Estimated by a model fitted to DFT

Within surrogate r2SCAN+rVV10, Pm-3m FeCo(110) on Fm-3m Pt(111) is found to have a work of separation (WoS) of 4.66 J/m².
Within surrogate r2SCAN+rVV10, ZrMo2(111) on calcium iodide (0001) (remark: this method failed a lab check: work of separation) is found to have a work of separation (WoS) of 0.49 J/m².